Machine-learning estimates for known or invented materials.

When the Nb_As defect in Ga3Nb4AsO16 [Pm, monoclinic] is calculated with ML-DD-RSH-CAM (remark: further charges may be stable), the (0/+) thermodynamic transition level below the conduction band edge is 1.24 eV.